Within ML-r²SCAN, SnPtRhSc (I-4m2, No. 119) is found to have a minimum unscreened plasma frequency of 2.05 eV.
Ru9Zn5Sc12Ca6 (Pmmn, No. 59) was studied in ML-r²SCAN, where its minimum unscreened plasma frequency equals 1.43 eV.
Within ML-r²SCAN, ScZrAl2 (Pmmm) is found to have a minimum unscreened plasma frequency of 3.27 eV.
Y6Si2UZr3 (Fmmm, No. 69) was studied in ML-r2SCAN+rVV10, where its minimum unscreened plasma frequency equals 1.51 eV.
Within ML-r²SCAN, Fe3Zn2Zr3Sr2Ge10 (P2/c, No. 13) is found to have a minimum unscreened plasma frequency of 1.05 eV.
Within ML-r²SCAN, Nb24SnGe6Pb (Imm2, No. 44) is found to have a minimum unscreened plasma frequency of 2.53 eV.
Within ML-r²SCAN, Sn3Mn5O (P63/mcm, No. 193) is found to have a minimum unscreened plasma frequency of 2.42 eV.
Ti2Pt9Fe (P4/mmm, No. 123) was studied in ML-r²SCAN, where its minimum unscreened plasma frequency equals 2.31 eV.
Within ML-r²SCAN, Sn5Ni6Mn3Se10 (Pm, No. 6) is found to have a minimum unscreened plasma frequency of 1.13 eV.
Within ML-r²SCAN, Ag2TiSc3 (P4/mmm, No. 123) is found to have a minimum unscreened plasma frequency of 2.01 eV.
Within ML-r²SCAN, Au2GaLa3 (Cmmm, No. 65) is found to have a minimum unscreened plasma frequency of 3.53 eV.
Within ML-r²SCAN, Ta2HfThC4 (R3m, No. 160) is found to have a minimum unscreened plasma frequency of 4.07 eV.